According to ML-r2SCAN, Mg$_4$SnB$_2$ [No. 164] has an estimated E$_g$ of 0.00 eV. At the ML-HSE06 level, amorphous Si–As–Sb–Se (23 at.% Si, 7 at.% As, 30 at.% Sb and 40 at.% Se) (remark: a learned potential made the glass) shows an estimated electronic band gap ignoring tail states of 1.76 eV. At the ML-r2SCAN level, AlLaSi$_2$ [No. 63] shows an estimated E$_g$ of 0.00 eV. According to ML-r2SCAN, Ba4Al22Si2O41 [P-1] has a static dielectric constant of 10.3. According to ML-r2SCAN, PdPO$_4$·H$_2$O [No. 15] (at 300 K) has a lattice thermal conductivity κ$_l$ in the absence of isotopic disorder of 7.1 W m-1 K-1. According to ML-r2SCAN+rVV10, a GaZr$_3$N$_5$(130) slab [No. 63] has an ionization energy of 4.16 eV. At the ML-r2SCAN level, a neutral nickel vacancy in VNi$_2$ [No. 118] (Ni-rich) shows an E$_f$ of 1.98 eV. According to ML-r2SCAN, Ca$_2$RuGe$_2$O$_8$ [No. 12] has a CBM effective mass of 10.8 m_0. According to ML-r2SCAN+rVV10, the (213) surface of YThSb2 [I41/amd] has a work function φ of 3.55 eV. According to ML-r2SCAN+rVV10, Mg (0001)/1L PdS$_2$ has an unrelaxed work of separation W$_{sep}$ of 2.99 J m⁻². At the ML-r2SCAN+rVV10 with HSE06 band edges level, the I$\bar{4}$3m Li$_3$NbO$_4$ (100)/P6$_3$/mmc MoSe$_2$ (0001) heterointerface, coincidence cell 2 shows a hole barrier from Li$_3$NbO$_4$ into MoSe$_2$ of -2.00 eV. At the ML-BEEF-vdW, on RPBE's structures level, a Sr$_2$Ca$_2$Au(111) slab [No. 12] shows a BEEF-vdW adsorption energy of CO of -1.24 eV. At the ML-r2SCAN on a learned potential's paths level, strontium vacancy migration in Sr$_2$Zr$_7$O$_{16}$ [No. 148] (ion charge: 2, path: the easiest) shows a migration barrier of 1.43 eV. According to ML-r2SCAN, Na$_2$HgCd$_2$Te$_4$ [No. 15] has an isotope-pure κ$_{ph}$ at T = 300 K, averaged over directions (BTE, r2SCAN) of 0.33 W m-1 K-1. According to ML-HSE06 + spin-orbit coupling, the interface of MgS$_{0.8125}$Te$_{0.1875}$ with In$_{0.25}$Al$_{0.75}$As, pseudomorphic on In$_{0.1875}$Al$_{0.1875}$Ga$_{0.625}$As(110) (remark: this method failed a lab check) has an electron barrier from MgS$_{0.8125}$Te$_{0.1875}$ into In$_{0.25}$Al$_{0.75}$As of -0.12 eV. At the ML-r2SCAN+U level, 8H-Ba$_2$CrTaO$_6$ shows a shear modulus of 94 GPa. According to ML-r2SCAN, a Pt$_3$K$_7$(110) slab [No. 229] has a surface energy of 0.24 J m⁻². According to ML-r2SCAN+rVV10 with HSE06 band edges, K(110) on SiO2(100) (rutile structure) has an n-type Schottky barrier height of 0.91 eV. At the ML-r2SCAN+rVV10 level, a LiCs$_2$In$_3$F$_{12}$(10$\bar{2}$) slab [No. 14] shows an ionization energy of 8.01 eV. According to ML-r2SCAN, Sc$_2$Pt$_2$Ga [No. 71] has an estimated E$_g$ of 0.00 eV. According to ML-r2SCAN+rVV10 with HSE06 band edges, Pb (110)/1L antimonene (remark: this method failed a lab check) has an n-type Schottky barrier height of 0.64 eV. According to ML-r2SCAN, the Ti–Se antisite pair in ordered Hf$_{0.5}$Ti$_{0.5}$Se$_2$ [No. 12] (charge: 0) has a formation energy of a pair of neighbouring anti-site defects of 5.31 eV. At the ML-r2SCAN level, Ca$_2$ZrSnN$_4$ [No. 10] shows a hole mass of 0.75 m_0. At the ML-r2SCAN with HSE06 band edges level, Ge (111) with a Ca$_5$Si$_3$ overlayer (remark: this method failed a lab check) shows an n-type Schottky barrier height of 0.60 eV.